ML estimates:

ML-r²SCAN+rVV10 run on Pd(001) on TiSi2(001) (C49 structure) (remark: this method failed a lab check) finished: work of interfacial separation per unit area = 4.74 J m-2
ML-r²SCAN+rVV10 run on CuAu(101) on Ga-terminated Ti₂GaC(0001) (remark: this method failed a lab check) finished: work of interfacial separation per unit area = 2.70 J m-2
ML-r²SCAN+rVV10 run on Ru(0001) on Mo₂C(101) (remark: this method failed a lab check) finished: work of interfacial separation per unit area = 4.55 J m-2
ML-r²SCAN+rVV10 run on Ti(0001) on VB(101) (remark: this method failed a lab check) finished: work of interfacial separation per unit area = 5.13 J m-2
ML-r²SCAN+rVV10 run on Rh(111) on MoSi₂(001) (remark: this method failed a lab check) finished: work of interfacial separation per unit area = 5.08 J m-2
ML-r²SCAN+rVV10 run on Be(0001) on Ta-ended TaN(10−11) (tungsten carbide structure) (remark: this method failed a lab check) finished: work of interfacial separation per unit area = 3.71 J m-2
ML-r²SCAN+rVV10 run on Cu₃Au(111) on La₂SiO₅(100) (remark: this method failed a lab check) finished: work of interfacial separation per unit area = 0.91 J m-2
ML-r²SCAN+rVV10 run on Zn(0001) on LaInO₃(100) (remark: this method failed a lab check) finished: work of interfacial separation per unit area = 0.96 J m-2
ML-r²SCAN+rVV10 run on Na(110) on MgF₂(110) (remark: this method failed a lab check) finished: work of interfacial separation per unit area = 0.48 J m-2
ML-r²SCAN+rVV10 run on Tl(0001) on CaSnO₃(001) (remark: this method failed a lab check) finished: work of interfacial separation per unit area = 0.77 J m-2
ML-r²SCAN+rVV10 run on Bi(0001) on YTaO4(−111) (M′-fergusonite structure) (remark: this method failed a lab check) finished: work of interfacial separation per unit area = 0.33 J m-2
ML-r²SCAN+rVV10 run on Be(0001) on ReB₂(10−10) (remark: this method failed a lab check) finished: work of interfacial separation per unit area = 4.20 J m-2
ML-r²SCAN+rVV10 run on Au(001) on VSi2(0001) (C40 structure) (remark: this method failed a lab check) finished: work of interfacial separation per unit area = 2.64 J m-2
ML-r²SCAN+rVV10 run on Ni(111) on S-terminated Ti₂SC(0001) (remark: this method failed a lab check) finished: work of interfacial separation per unit area = 2.46 J m-2
ML-r²SCAN+rVV10 run on Zn(0001) on AlN(10−10) (remark: this method failed a lab check) finished: work of interfacial separation per unit area = 1.44 J m-2
ML-r²SCAN+rVV10 run on Hf(0001) on HfN(110) (remark: this method failed a lab check) finished: work of interfacial separation per unit area = 4.13 J m-2
ML-r²SCAN+rVV10 run on Rh(111) on HfGeO₄(001) (remark: this method failed a lab check) finished: work of interfacial separation per unit area = 1.35 J m-2
ML-r²SCAN+rVV10 run on RuAl(110) on TiAl-ended Ti3AlC(001) (antiperovskite structure) (remark: this method failed a lab check) finished: work of interfacial separation per unit area = 3.86 J m-2
ML-r²SCAN+rVV10 run on Cr(110) on MoO₂(−101) (remark: this method failed a lab check) finished: work of interfacial separation per unit area = 3.04 J m-2
ML-r²SCAN+rVV10 run on CuZn(110) on corundum-structured Al₂O₃(0001) (remark: this method failed a lab check) finished: work of interfacial separation per unit area = 1.10 J m-2
ML-r²SCAN+rVV10 run on Sc(0001) on Al2O3(0001) (corundum structure) (remark: this method failed a lab check) finished: work of interfacial separation per unit area = 2.04 J m-2
ML-r²SCAN+rVV10 run on Ba(110) on MgCO3(10−14) (calcite structure) (remark: this method failed a lab check) finished: work of interfacial separation per unit area = 0.66 J m-2
ML-r²SCAN+rVV10 run on Pb(111) on RhSi(001) (remark: this method failed a lab check) finished: work of interfacial separation per unit area = 1.42 J m-2
ML-r²SCAN+rVV10 run on CoAl(110) on NiSi(011) (remark: this method failed a lab check) finished: work of interfacial separation per unit area = 3.26 J m-2
ML-r²SCAN+rVV10 run on TiN(001) on GaPO₄(01−12) (remark: this method failed a lab check) finished: work of interfacial separation per unit area = 1.22 J m-2
ML-r²SCAN+rVV10 run on CuAu(101) on Sr-terminated SrZrO₃(101) (remark: this method failed a lab check) finished: work of interfacial separation per unit area = 0.97 J m-2
ML-r²SCAN+rVV10 run on Pb(111) on Ta₂Si(101) (remark: this method failed a lab check) finished: work of interfacial separation per unit area = 2.03 J m-2
ML-r²SCAN+rVV10 run on Rh(001) on Si-terminated Ti₃SiC₂(0001) (remark: this method failed a lab check) finished: work of interfacial separation per unit area = 5.44 J m-2
ML-r²SCAN+rVV10 run on Sb(0001) on Ti-terminated Ti₃AlC₂(0001) (remark: this method failed a lab check) finished: work of interfacial separation per unit area = 2.13 J m-2
ML-r²SCAN+rVV10 run on Al3Sc(111) on CoO-ended PtCoO2(01−11) (delafossite structure) (remark: this method failed a lab check) finished: work of interfacial separation per unit area = 3.46 J m-2
ML-r²SCAN+rVV10 run on TiN(001) on YPO₄(100) (remark: this method failed a lab check) finished: work of interfacial separation per unit area = 0.77 J m-2
ML-r²SCAN+rVV10 run on Cu(111) on YSi(111) (remark: this method failed a lab check) finished: work of interfacial separation per unit area = 2.54 J m-2